formula; functional; remark; mean nearest-neighbour bond distance [Å]
glassy 67ZnO–21WO3–6ZrO2–6GeO2 (mol%); ML-r2SCAN+rVV10; a learned potential made the glass; 1.953